Predictions of a model fitted to DFT for materials that may not exist:

Na(110) on Nb2O5(111) (B-type pentoxide structure) was studied in ML-r2SCAN+rVV10 (remark: this method failed a lab check), where its interface separation energy equals 1.24 J m⁻².
AlAs1−xSbx (x = 0.8125)/In0.375Al0.625As0.75P0.25, pseudomorphic on InAs(001) was studied in ML-HSE06 + spin-orbit coupling (remark: this method failed a lab check), where its ΔE_v (AlAs0.1875Sb0.8125 relative to In0.375Al0.625As0.75P0.25) equals 0.28 eV.
Within ML-HSE06 + spin-orbit coupling, In0.25Al0.1875Ga0.5625As/In0.9375Al0.0625As0.3125P0.6875, pseudomorphic on GaAs(001) (remark: this method failed a lab check) is found to have a ΔE_c (In0.9375Al0.0625As0.3125P0.6875 relative to In0.25Al0.1875Ga0.5625As) of -0.18 eV.
I-43d Bi4Si3O12(110) on P21/m HfSe3(001) was studied in ML-r2SCAN+rVV10 with HSE06 band edges, where its ΔE_v (Bi4Si3O12 relative to HfSe3) equals -1.55 eV.
Within ML-r2SCAN with HSE06 band edges, a native antimony interstitial in SbScO4 (Pnna) (growth conditions most conducive to defect formation) (remark: further charges may be stable) is found to have a defect formation energy at mid-gap of 2.59 eV.
amorphous Sb oxynitride with 40% N was studied in ML-hybrid DFT (HSE06) (remark: a learned potential made the glass), where its estimated E_g (with band tails) equals 2.46 eV.
a VS2 contact to 1L-MoS2 was studied in ML-r2SCAN+rVV10, where its unrelaxed W_sep equals 0.33 J m⁻².
As36Te13S51 glass (at.%) was studied in ML-r2SCAN+D3 (remark: a learned potential made the glass), where its formation energy E_f equals -0.02 eV per atom.
Within ML-HSE06 on a learned potential's paths, migration of the sulfur interstitial in Mg3Hg(SO4)4 (P-4m2) (ion charge: 3, path: the easiest) is found to have a migration energy ΔE_m of 1.07 eV.
Within ML-DD-RSH-CAM, ruthenium on the beryllium site in HgBeS2 (Pmn2_1) (remark: further charges may be stable) is found to have a (+1/0) thermodynamic transition level above the valence band edge of 1.29 eV.
Within ML-r2SCAN+rVV10, LiIn5Se8(1 1 0) surface (F-43m) is found to have a surface energy per unit area of 0.49 J m⁻².
Ti3O3N2 (Cm) was studied in ML-DFT (r2SCAN), where its ΔH_f equals -2.59 eV per atom.
amorphous Ta53Y39Ti8 oxide was studied in ML-r2SCAN+rVV10 (remark: a learned potential made the glass), where its ΔE_f equals -3.41 eV per atom.
Cr6Tc5W9C20 (P2/m) was studied in ML-DFT (r2SCAN), where its ω_p equals 3.05 eV.
YScAl2Au4O12 (R3) was studied in ML-DFT (r2SCAN), where its shear modulus G equals 76 GPa.
Within ML-r2SCAN+rVV10, a neutral vacancy on the selenium sublattice in HgCdSeTe (R3m) (in the selenium-rich limit) is found to have an E_f of 1.73 eV.